Estimates, from a fitted model

# ML-estimated a lattice parameter [Å]; ML-estimated highest optical phonon frequency [meV]
cubic Na₆Ag₁₂Hg₄Se₁₃ (Im3̄, #204) = 6.201 25.2
hexagonal As₅La₃Mn (P6₃/mcm, #193) = 8.88 30.0
rhombohedral Sc₂TeBr₂ (R3̄m, #166) = 3.988 34.2
cubic Ag₀.₉₅Au₀.₀₅ (Fm3̄m, #225) = 6.35 21.7
Fd-3m GdS2 = 6.075 46.5
Fm-3m Fe2Cd = 5.007 32.1
cubic Sr₂YFeO₆ (Fm3̄m, #225) = 7.89 93.4
tetragonal Cu₂FeSn₀.₂Ge₀.₈S₄ (P4̄2m, #111) = 5.437 46.2
tetragonal BaNi₂As₁.₉P₀.₁ (I4/mmm, #139) = 4.137 31.9
hexagonal Ta₅Se₈ (P6₃/mmc, #194) = 4.568 34.2
trigonal NaFeNiF₆ (P321, #150) = 6.65 74.8
hexagonal Er₂FeTe (P6₃/mmc, #194) = 4.573 25.7
tetragonal CoGe₃Sb₄ (I4̄2m, #121) = 6.46 30.5
trigonal Sr(HO)₂ (P3̄m1, #164) = 3.786 490
hexagonal Cr₆Ge₀.₃₈In₅.₆₂Y (P6/mmm, #191) = 7.13 35.1
I-43d Ce3DySb3 = 9.21 22.0